Output of a DFT surrogate for known or invented materials:

KCl (100)/LaCuO2 (01-12) / ML-r2SCAN+rVV10 with HSE06 band edges / conduction band step from LaCuO2 to KCl 0.51 eV
Ge2Sb2Te5 (0001)/TiO2 (100) [P4_2/mnm] / ML-r2SCAN+rVV10 with HSE06 band edges / conduction band step from TiO2 to Ge2Sb2Te5 -0.02 eV
P63/mmc Na3As(0001) on Pnma CuSbS2(001) / ML-r2SCAN+rVV10 with HSE06 band edges / conduction band step from CuSbS2 to Na3As -0.12 eV
Pb2ZrTiO6 (110) [perovskite (100)]/CdTe (110) / ML-r2SCAN+rVV10 with HSE06 band edges / conduction band step from CdTe to Pb2ZrTiO6 0.81 eV
Pnma Ca3SiO(110) on I4/mmm Bi2O2Se(112) / ML-r2SCAN+rVV10 with HSE06 band edges / conduction band step from Bi2O2Se to Ca3SiO 1.39 eV
TbN (100)/CdTe (110) / ML-r2SCAN+rVV10 with HSE06 band edges (remark: 4f levels left out) / conduction band step from CdTe to TbN -0.24 eV
KLaO2 (0001)/LaCuOS (101) / ML-r2SCAN+rVV10 with HSE06 band edges / conduction band step from LaCuOS to KLaO2 2.29 eV
NaCl (110)/SrSiO3 (100), fit 2 / ML-r2SCAN+rVV10 with HSE06 band edges / conduction band step from SrSiO3 to NaCl 0.15 eV
Pnma BiF3(101) on 4H SiC(0001)A / ML-r2SCAN+rVV10 with HSE06 band edges / conduction band step from SiC to BiF3 -0.22 eV
P21/m HfS3(001) on Fd-3m Si(110) / ML-r2SCAN+rVV10 with HSE06 band edges / conduction band step from Si to HfS3 0.12 eV
PbF2 (110)/hexagonal CdS (10-10) / ML-r2SCAN+rVV10 with HSE06 band edges / conduction band step from CdS to PbF2 1.81 eV
Sr2TiO4 (001)/hexagonal MoTe2 (0001) / ML-r2SCAN+rVV10 with HSE06 band edges / conduction band step from MoTe2 to Sr2TiO4 2.09 eV
LaOBr (001)/FeAs2 (101) / ML-r2SCAN+rVV10 with HSE06 band edges / conduction band step from FeAs2 to LaOBr 1.00 eV
rhombohedral Al2O3 (01-12)/MoSe2 (0001) / ML-r2SCAN+rVV10 with HSE06 band edges / conduction band step from MoSe2 to Al2O3 4.16 eV
AlAs (110)/MoO3 (100) / ML-r2SCAN+rVV10 with HSE06 band edges / conduction band step from MoO3 to AlAs 1.25 eV
SrGeTeO6 (11-20)/BaO2 (001) / ML-r2SCAN+rVV10 with HSE06 band edges / conduction band step from BaO2 to SrGeTeO6 -0.83 eV
Sc2O2S (0001)/Sr3SiO (010) / ML-r2SCAN+rVV10 with HSE06 band edges / conduction band step from Sr3SiO to Sc2O2S -0.40 eV
LiC (101)/GaAs (111)A, fit 2 / ML-r2SCAN+rVV10 with HSE06 band edges / conduction band step from GaAs to LiC 0.00 eV
Sm2O2S (01-11)/BiO2 (100) / ML-r2SCAN+rVV10 with HSE06 band edges (remark: 4f levels left out) / conduction band step from BiO2 to Sm2O2S 2.55 eV
BeSiN2 (010)/LaBr3 (10-11) / ML-r2SCAN+rVV10 with HSE06 band edges / conduction band step from LaBr3 to BeSiN2 2.35 eV
KMgF3 (100)/GaAs (100), fit 4 / ML-r2SCAN+rVV10 with HSE06 band edges / conduction band step from GaAs to KMgF3 3.43 eV
CuInO2 (01-12)/NaErS2 (0001) / ML-r2SCAN+rVV10 with HSE06 band edges (remark: 4f levels left out) / conduction band step from NaErS2 to CuInO2 -2.18 eV
Sm2O2S (0001)/K2HgO2 (110) / ML-r2SCAN+rVV10 with HSE06 band edges (remark: 4f levels left out) / conduction band step from K2HgO2 to Sm2O2S 1.64 eV
NdPdBi (110)/AlSb (110) / ML-r2SCAN+rVV10 with HSE06 band edges (remark: 4f levels left out) / conduction band step from AlSb to NdPdBi -0.57 eV